Surrogate-model predictions

wurtzite GaN [P63mc], Cl on the N sublattice paired with In substituting for Ga at nearest-neighbour distance by estimated HSE06 (remark: shallow levels aren't counted) → transition level above valence band (+2/0) 2.89 eV
ferroelectric orthorhombic HfO2, nearest-neighbour configuration of Zr substituting for Hf and a single W atom replacing Hf by surrogate HSE06 (remark: shallow levels aren't counted) → ε(-3/-4) above the valence band maximum 5.4 eV
Si-I, Cl_i-Na_i pair by estimated HSE06 (remark: shallow levels aren't counted) → transition level above valence band (+2/+1) 0.7 eV
α-quartz SiO2, C_i-Cu_i pair by ML-predicted HSE06 (remark: shallow levels aren't counted) → (+2/+1) level measured from the valence band maximum 1.9 eV
3C-SiC [F-43m], N on the Si sublattice and Ti substituting for C on neighbouring sites by ML-estimated HSE06 (remark: shallow levels aren't counted) → location of ε(+3/+2) above the valence band edge 0.05 eV
monoclinic ZrO2 [P21/c], Al_Zr-W_Zr pair by estimated HSE06 (remark: shallow levels aren't counted) → ε(-1/-2) referenced to the valence band edge 4.97 eV
bixbyite In2O3, Cr_i defect as a nearest neighbour of one Zr atom in place of a host In atom by surrogate HSE06 (remark: shallow levels aren't counted) → position of the +3/+2 level above the VBM 1.77 eV
Si2N2O [Cmc21], 1NN complex of an extra Si atom between lattice sites with Ag substituting for Si by ML-estimated HSE06 (remark: shallow levels aren't counted) → thermodynamic 0/-1 level above the valence band 3.34 eV
θ-Al2O3, one P atom in place of a host Al atom immediately neighbouring H at an interstitial site by ML-predicted HSE06 (remark: shallow levels aren't counted) → E(-1/-3) − E_VBM 6.29 eV
hexagonal BN, first-neighbour pair formed by the Ba_B substitutional defect and Be substituting for B by ML-predicted HSE06 (remark: shallow levels aren't counted) → energy of the +2/+1 transition above the valence band top 0.15 eV
diamond (C), extra C atom between lattice sites in the first coordination shell of Se at a site normally held by C by surrogate HSE06 (remark: shallow levels aren't counted) → +2/+1 charge-state transition energy above the VBM 0.54 eV
cubic Sc2O3 [Ia-3], P on Sc's site next to a vacancy of Sc by surrogate HSE06 (remark: shallow levels aren't counted) → +2/-1 charge-state transition energy above the VBM 1.44 eV